To the reader: each result here is what a machine-learned model estimates the named functional would give, not a calculation or measurement. Some random noise has been added.

Estimated HSE06 predicts the neutral complex binding energy for Sr substituting for Ge and a vacancy left by a missing Ge atom on neighbouring sites in SiGe, ordered as zinc blende (the real alloy is random) to be 3.2 eV.
The estimated HSE06 result for the neutral-pair binding energy of hafnon, HfSiO4 containing Al occupying one Hf site and interstitial Na as nearest neighbours is 6.58 eV.
With estimated HSE06, the binding energy (drop in energy from two distant neutral defects to one neutral pair) for the 1NN complex of the As_N substitutional defect with one Ag atom in place of a host Ga atom in GaN (P63mc) is about 1.3 eV.
The short answer is that the estimated r2SCAN interface segregation energy for the Nb_i defect at the interface that Ge(110) forms with NiSi2 (remark: an idealized interface) is -3.8 eV.
For B at a site normally held by Si at the SiGe(110) face beneath a layer of Cr (bcc) (remark: an idealized interface), the bulk-to-interface transfer energy (dopant energy at the best interface site minus that in the semiconductor) at the estimated r2SCAN level of theory is -0.56 eV.
We consider TiN(001) on Mo2C(111) (ζ-Fe2N structure) with 2.7e14 O atoms per square centimetre trapped beneath the film (remark: this method has passed no lab check, and failed one on pairs that react), for which the estimated r2SCAN+rVV10 relaxed film-substrate work of separation is about 2.5 J/m².
The trapping energy (energy released when the neutral cluster binds one more neutral interstitial) that estimated HSE06 assigns to a single Zn4V defect in silicon with a single Ru interstitial attached is 2.61 eV.
The estimated HSE06 total binding energy (energy released on assembling the neutral cluster from isolated neutral defects) for a monovacancy with one Se and two Sb substituted in its first shell in silicon is 6.0 eV.
With exchange and correlation described by estimated HSE06, the full dissociation energy (cost of separating the cluster into a vacancy and individual dopants, all neutral) for the InBi2V complex in silicon is 5.52 eV.
The interfacial dopant segregation energy that estimated r2SCAN assigns to an extra Pt atom between lattice sites at an interface site in the LaGe (relaxed from COD 7222537)/Si(001) stack (remark: an idealized interface) is -2.3 eV.
Note that the estimated r2SCAN+rVV10 relaxed work of adhesion for baddeleyite-type HfO2(111) coated with Au(001), with H at 0.58 monolayer coverage at the boundary (remark: this method failed a lab check: a work of adhesion's change between two substrates) is 0.6 J/m².
